Q: What does ML-r2SCAN give for DyZn2Cu9SiPb [P4/nmm]?
A: The lowest plasmon frequency is 13.5 eV.

Q: What does ML-r2SCAN give for NbWTa₁₄ [P4/mmm]?
A: The average interband ε₂ between 800 and 2500 nm is 7.4.